Machine-learning estimates, not calculations

* CuGaS2 (110)/TmOI (001): estimated r2SCAN+rVV10 work of separation 0.2 J m⁻²
* RuAl (110)/SnSe (100) [Pnma]: estimated r2SCAN+rVV10 (remark: this method failed a lab check: work of separation) work of separation 1.5 J m⁻²
* AuSn4 (010)/PtCoO2 (11-20): estimated r2SCAN+rVV10 work of separation 1.9 J m⁻²
* PdHg (111)/GaSb (100): estimated r2SCAN+rVV10 (remark: this method failed a lab check: work of separation) work of separation 1.8 J m⁻²
* Ti (10-10)/ZnAs (001): estimated r2SCAN+rVV10 (remark: this method failed a lab check: work of separation) work of separation 3.1 J m⁻²
* TiC (100)/TcP3 (100): estimated r2SCAN+rVV10 (remark: this method failed a lab check: work of separation) work of separation 1.7 J m⁻²
* I4/mcm Zr2Si(211) on P-62m TaN(10-11): estimated r2SCAN+rVV10 work of separation 3.9 J m⁻²
* CoAl (110)/InGaP2 (100) [zincblende (110)]: estimated r2SCAN+rVV10 (remark: this method failed a lab check: work of separation) work of separation 2.2 J m⁻²
* Bi4Se3 (0001)/V2B3 (111): estimated r2SCAN+rVV10 work of separation 1 J m⁻²
* Fm-3m HoS(100) on P21/m HfTe3(001): estimated r2SCAN+rVV10 work of separation 1.1 J m⁻²
* Ir(001) on PtCoO2(11−20) (delafossite structure): estimated r2SCAN+rVV10 (remark: this method has passed no lab check, and failed one on pairs that react) work of separation 3.1 J m⁻²
* ThRh3 (111)/RuSb2 (010): estimated r2SCAN+rVV10 (remark: this method failed a lab check: work of separation) work of separation 2.4 J m⁻²
* Immm LiC(011) on P212121 BaSiO3(001): estimated r2SCAN+rVV10 work of separation 0.7 J m⁻²
* Ama2 Sr2SnS4(100) on Fddd Sc2Te3(001): estimated r2SCAN+rVV10 work of separation 0.6 J m⁻²
* BaNbO3 (100)/YAg (100): estimated r2SCAN+rVV10 work of separation 2.3 J m⁻²
* Mo2GaC (0001)/Nd2O2Te (103): estimated r2SCAN+rVV10 (remark: this method failed a lab check: work of separation) work of separation 2 J m⁻²